Note: every value here is a machine-learned estimate of the named method's result; none was calculated or measured. Some random noise has been added.

Estimated interface segregation energy (referenced to the dopant inside the semiconductor, negative if the best interface site attracts it) for In at a site normally held by Si in the interfacial region of Cd/Si(100) (remark: an idealized interface) (ML-predicted DFT-r2SCAN): -1.8 eV.
As for an extra W atom between lattice sites placed at the Y$_{3}$Si$_{5}$ (AlB2 type with ordered vacancies)-on-Ge(110) interface (remark: an idealized interface), the segregation energy per atom (most stable interface position minus a position inside the semiconductor) with ML-predicted DFT-r2SCAN comes out at about -3.4 eV.
As for an interface between HfMo$_{2}$ and Si(100) containing one Sn atom in place of a host Si atom (remark: an idealized interface), the interface segregation energy (lowest-energy interface site minus semiconductor bulk site) with ML-predicted DFT-r2SCAN comes out at -0.3 eV.
The interface segregation energy (referenced to the dopant inside the semiconductor, negative if the best interface site attracts it) that ML-predicted DFT-r2SCAN assigns to TiN on Ge(100) with substitutional Al on the Ge site at the interface (remark: an idealized interface) is -0.4 eV.
Our ML-predicted DFT-r2SCAN estimate of the interface segregation energy (lowest-energy interface site minus semiconductor bulk site) for a single W interstitial at the junction of Nb$_{3}$Rh and Si(110) (remark: an idealized interface) is about -2.7 eV.
Method: ML-predicted DFT-r2SCAN; property: segregation energy; structure: ZrGe on Ge(100) with an extra O atom between lattice sites at the interface (remark: an idealized interface); value: -2.3 eV.
Going by ML-predicted DFT-r2SCAN, the bulk-to-interface segregation energy for a single B atom replacing Ge at the PtGe$_{2}$/Ge(111) interface (remark: an idealized interface) should be -0.4 eV.
The interface segregation energy (referenced to the dopant inside the semiconductor, negative if the best interface site attracts it) for an extra Mo atom between lattice sites in the interfacial region of RhSi (FeSi type)/Si(110) (remark: an idealized interface), according to ML-predicted DFT-r2SCAN, is -2.5 eV.
Result for a substitutional Ga atom at the interface of Si(111) with an overlayer of RhSn$_{2}$ (remark: an idealized interface), ML-predicted DFT-r2SCAN level, interfacial dopant segregation energy: -0.97 eV.
Note on Sn on the Si sublattice located at the Si(111)/Pd$_{2}$Ge (Fe2P type) boundary (remark: an idealized interface): interfacial segregation energy with ML-predicted DFT-r2SCAN is -0.3 eV.
For S at an interstitial site at the boundary between SiGe(110) and a film of NbSi$_{2}$ (remark: an idealized interface), ML-predicted DFT-r2SCAN gives the interfacial dopant segregation energy as about -2.9 eV.
The ML-predicted DFT-r2SCAN functional places the segregation energy (energy change on moving the dopant from inside the semiconductor to its most stable interface site) for the Mo_i defect where Yb$_{3}$Ge$_{5}$ meets Ge(100) (remark: an idealized interface) at -2.5 eV.
